Estimated by a model fitted to DFT

With surrogate HSE06 hybrid DFT, we obtain for a vacancy of O next to interstitial C in bixbyite In2O3 in Ia-3 an E_b (V(O)^2+ + C(i)^2+ ⇌ (V(O)-C(i))^4+, > 0 is attractive) of -0.53 eV.
With ML-estimated HSE06 hybrid DFT, we obtain for Se on N's site next to a vacancy of Al in wurtzite AlN in P63mc an E_b (Se(N)^1+ + V(Al)^2- ⇌ (Se(N)-V(Al))^1-, > 0 is attractive) of 3.27 eV.
Calculations on interstitial Li next to interstitial O in monoclinic HfO2 in P21/c with ML-HSE06 hybrid DFT yield an E_b (Li(i)^1+ + O(i)^2- ⇌ (Li(i)-O(i))^1-, > 0 is attractive) of 0.98 eV.
With ML-estimated HSE06 hybrid DFT, we obtain for Re(Sc)-Zr(Sc) in cubic O3Sc2 an E_b (E_F at midgap, > 0 is attractive) of -0.35 eV.
Calculations on Mo(Ti)-Cr(i) in anatase O2Ti with ML-HSE06 hybrid DFT (remark: shallow levels aren't counted) yield an E(1+/0) - E_VBM of 3.49 eV.
With ML-estimated r2SCAN meta-GGA, we obtain for migration of the Sb interstitial in GaP (1- charge state) a migration barrier of 0.87 eV.
Calculations on Ca(B)-Cl(i) in cubic AsB in F-43m with ML-estimated HSE06 hybrid DFT yield an E_b (neutral pair from neutral constituents, > 0 is attractive) of 1.67 eV.
With estimated HSE06 hybrid DFT, we obtain for P(O)-V(O) in cuprite Cu2O an E_b (P(O)^1- + V(O)^0 ⇌ (P(O)-V(O))^1-, > 0 is attractive) of 0.2 eV.